Pd3Cr electrode on ZrO2 by ML-r2SCAN meta-GGA (remark: a learned potential made the glass) -> unrelaxed W_sep 1.7 J/m^2